Surrogate-model predictions

With ML-r²SCAN+rVV10, we obtain for hexagonal close-packed Os (0001) on delafossite PtCoO2 (11-20) an ideal work of separation (W_sep) of 3.17 J m⁻².
With ML-r²SCAN+rVV10, we obtain for layered perovskite Ca3Ti2O7 (100) on orthorhombic CaTiO3 (010) an ideal work of separation (W_sep) of 2.96 J m⁻².
With ML-r²SCAN+rVV10, we obtain for cubic SrTl (100) on body-centered cubic W (100) an ideal work of separation (W_sep) of 2.72 J m⁻².
Calculations on monoclinic NbSb2 (20-1) on cubic GeTe (110) with ML-r²SCAN+rVV10 (remark: this method failed a lab check: work of separation) yield an ideal work of separation (W_sep) of 0.56 J m⁻².
With ML-r²SCAN+rVV10, we obtain for monoclinic ZrTe3 (001) on P-Ti3AlC (100) an ideal work of separation (W_sep) of 1.58 J m⁻².
With ML-r²SCAN+rVV10, we obtain for Mg (0001) bonded to BN (110) (zinc blende type) (remark: this method failed its lab check) a separation work of 0.84 J m⁻².
With ML-r²SCAN+rVV10, we obtain for CsCl-type TiTc (100) on cubic ScNiSb (100) (remark: this method failed a lab check: work of separation) an ideal work of separation (W_sep) of 3 J m⁻².
With ML-r²SCAN+rVV10, we obtain for rhombohedral NaTmS2 (10-14) on cubic SiGe (110) an ideal work of separation (W_sep) of 0.91 J m⁻².
Calculations on tetragonal NbAs (101) on half-Heusler LiAlGe (110) with ML-r²SCAN+rVV10 (remark: this method failed a lab check: work of separation) yield an ideal work of separation (W_sep) of 1.87 J m⁻².
With ML-r²SCAN+rVV10, we obtain for α-Co2Si (001) on hexagonal Zr3Al3C5 (0001) an ideal work of separation (W_sep) of 3.07 J m⁻².
Calculations on full-Heusler Co2FeSi (111) on monoclinic Ni3Sn4 (100) with ML-r²SCAN+rVV10 yield an ideal work of separation (W_sep) of 3.99 J m⁻².
Calculations on CrSi2-type NbGe2 (0001) on face-centered cubic Pd (111) with ML-r²SCAN+rVV10 yield an ideal work of separation (W_sep) of 4.08 J m⁻².
With ML-r²SCAN+rVV10, we obtain for I41md NbP(001) on Pm-3m YMg(100) an ideal work of separation (W_sep) of 3.07 J m⁻².
With ML-r²SCAN+rVV10, we obtain for Pm-3m ScPd3(100) on P63mc MoN(10-10) an ideal work of separation (W_sep) of 3.67 J m⁻².
With ML-r²SCAN+rVV10, we obtain for P-3m1 HfS2(0001) on P212121 BaGeO3(001) an ideal work of separation (W_sep) of 0.29 J m⁻².
Calculations on I4/m Ti5Te4(100) on Pnma Sr3GeO(100) with ML-r²SCAN+rVV10 (remark: this method failed a lab check: work of separation) yield an ideal work of separation (W_sep) of 0.75 J m⁻².
With ML-r²SCAN+rVV10, we obtain for I4/mcm Mo2B(001) on R-3m Bi(0001) an ideal work of separation (W_sep) of 1.99 J m⁻².
Calculations on body-centered cubic Na (100) on MgCu2-type YPt2 (100) with ML-r²SCAN+rVV10 yield an ideal work of separation (W_sep) of 1.34 J m⁻².
Calculations on Tl (0001) bonded to litharge-type PbO (001) with ML-r²SCAN+rVV10 (remark: this method failed a lab check: a work of adhesion's change between two substrates) yield a separation work of 0.39 J m⁻².
With ML-r²SCAN+rVV10, we obtain for Pna21 MgGeN2(010) on F-43m ZnS(110) an ideal work of separation (W_sep) of 0.74 J m⁻².
Calculations on cubic TiC (100) on TiSi2 (010) (Cmcm) with ML-r²SCAN+rVV10 yield an ideal work of separation (W_sep) of 3.01 J m⁻².
With ML-r²SCAN+rVV10, we obtain for trigonal Co2AlSi2 (11-20) on tetragonal CuAu (101) an ideal work of separation (W_sep) of 2.72 J m⁻².
Calculations on fcc Cu (100) on rhombohedral CdCN2 (01-12) with ML-r²SCAN+rVV10 (remark: this method failed a lab check: work of separation) yield an ideal work of separation (W_sep) of 1.06 J m⁻².
With ML-r²SCAN+rVV10, we obtain for trigonal Li2CeP2 (0001) on trigonal Ge2Sb2Te5 (0001) an ideal work of separation (W_sep) of 0.41 J m⁻².
With ML-r²SCAN+rVV10, we obtain for Pmmn Cu3Al(100) on Pm-3m PrB6(111) an ideal work of separation (W_sep) of 1.98 J m⁻².
Calculations on Y (0001) bonded to aluminium diboride-type MgB2 (10−11) with ML-r²SCAN+rVV10 (remark: this method has passed no lab check, and failed one on pairs that react) yield a separation work of 2.79 J m⁻².
With ML-r²SCAN+rVV10, we obtain for Rh (001) bonded to berlinite-type GaPO4 (01−12) (remark: this method failed a lab check: a work of adhesion's change between two substrates) a separation work of 1.15 J m⁻².
With ML-r²SCAN+rVV10, we obtain for rutile-type RuO2 (110) on spinel ZnRh2O4 (100) (remark: this method failed a lab check: work of separation) an ideal work of separation (W_sep) of 1.98 J m⁻².
Calculations on cubic RuAl (110) on cubic TmMg (100) with ML-r²SCAN+rVV10 yield an ideal work of separation (W_sep) of 3.41 J m⁻².
With ML-r²SCAN+rVV10, we obtain for P213 RuGe(100) on Pn-3m SiC2N4(100) an ideal work of separation (W_sep) of 1.15 J m⁻².
Calculations on tetragonal NbAs (101) on orthorhombic InI (001) with ML-r²SCAN+rVV10 (remark: this method failed a lab check: work of separation) yield an ideal work of separation (W_sep) of 1.03 J m⁻².
Calculations on Pm-3m MgPd(111) on Fd-3m YRh2(100) with ML-r²SCAN+rVV10 yield an ideal work of separation (W_sep) of 2.94 J m⁻².